Estimated by a model fitted to DFT

1. B4 zinc oxide, Mn on the Zn site neighboring a native O interstitial (Mn(Zn)–O(i)): ML-HSE06 E_bind (energy released on pairing) for (Mn(Zn)-O(i))• from Mn(Zn)• + O(i)× 0.6 eV
2. 4H-silicon carbide (P63mc), F on the C site neighboring Pd on the Si site (FC–PdSi): ML-predicted HSE06 E_bind (energy released on pairing) for neutral pair from neutral constituents 4.36 eV